{"formula": "BiLi₈PaS₈", "sg": "C2", "case": "300 K", "xc": "ML-r²SCAN+rVV10", "lattice thermal conductivity without isotope scattering [W m-1 K-1]": 1.71}
{"formula": "CaSnTe₂", "sg": "R3̄m", "xc": "ML-r²SCAN+rVV10", "static εr": 59.3}
{"formula": "Pd(111)/litharge-structured SnO(001) interface", "xc": "ML-r²SCAN+rVV10 with HSE06 band edges", "n-type Schottky barrier height [eV]": -0.07}
{"formula": "C₂O₇S", "sg": "P2₁", "case": "C–S antisite pair, charge: 0", "xc": "ML-DFT (r2SCAN)", "antisite pair formation energy (nearby sites) [eV]": 2.10}
{"formula": "Ge₃LiSr₂(100) slab", "sg": "Pnnm", "xc": "ML-DFT (r2SCAN)", "vacuum work function [eV]": 3.09}
{"formula": "CsCaYTe3", "sg": "P21/m", "case": "(100) surface", "xc": "ML-r²SCAN+rVV10", "ionisation energy [eV]": 3.31}
{"formula": "Pr4Zn15Co15Pd4", "sg": "P63/mmc", "xc": "ML-DFT (r2SCAN)", "shear modulus G [GPa]": 48.4}
{"formula": "Al₁₆AuPt₇", "sg": "Fm3̄m", "xc": "ML-DFT (r2SCAN)", "room-temperature resistivity [uOhm cm]": 8.5}
{"formula": "largely disordered Ni₃Ba/amorphous HfO₂", "xc": "ML-DFT (r2SCAN)", "remark": "a learned potential made the glass", "unrelaxed work of adhesion [J/m2]": 2.40}
{"formula": "CuO₃₂W₈Y₅", "sg": "C2", "xc": "ML-DFT (r2SCAN)", "electron effective mass m* [m₀]": 3.6}
{"formula": "LiRu2B2", "sg": "P4/mbm", "case": "(110) surface", "xc": "ML-BEEF-vdW, on RPBE's structures", "CO adsorption energy (BEEF-vdW) [eV]": -2.06}
{"formula": "crystalline NbTaN₂/amorphous HfO₂, with 7 O/nm² at the interface", "xc": "ML-DFT (r2SCAN)", "remark": "a learned potential made the glass; this method failed a lab check", "effective gate work function φm,eff [eV]": 5.27}
{"formula": "GeMnOS", "sg": "P4/nmm", "xc": "ML-hybrid DFT (HSE06)", "estimated band gap [eV]": 0.90}
{"formula": "Al₀.₁₈₇₅Ga₀.₈₁₂₅As₀.₃₇₅Sb₀.₆₂₅/Zn₀.₄₃₇₅Cd₀.₅Mg₀.₀₆₂₅Se heterostructure (substrate: AlSb(110))", "xc": "ML-HSE06+SOC", "remark": "this method failed a lab check", "valence band discontinuity ΔEv (positive if higher in the first layer) [eV]": 1.26}
{"formula": "glassy B₂₂Co₃₅Fe₄₃", "xc": "ML-DFT (r2SCAN)", "remark": "a learned potential made the glass; the modulus is about 15% above a fully relaxed glass's", "E [GPa]": 184}
{"formula": "GaP₀.₈₇₅As₀.₁₂₅/In₀.₀₆₂₅Al₀.₂₅Ga₀.₆₈₇₅As heterostructure (substrate: AlAs₀.₈₇₅Sb₀.₁₂₅(001))", "xc": "ML-HSE06+SOC", "remark": "this method failed a lab check", "valence band discontinuity ΔEv (positive if higher in the first layer) [eV]": -0.04}